Values estimated by a neural network for real and hypothetical materials.

Calculations on K3P(0001) with a ScPdSb(110) overlayer with ML-r2SCAN+rVV10 with HSE06 band edges yield a valence band offset ΔEv (positive if lower in K3P) of 1.00 eV.
With ML-r2SCAN+rVV10 with HSE06 band edges, we obtain for hexagonal ZnS(10-10) [4H polytype] with a Cu2ZnSiS4(010) overlayer a valence band offset ΔEv (positive if lower in ZnS) of 0.72 eV.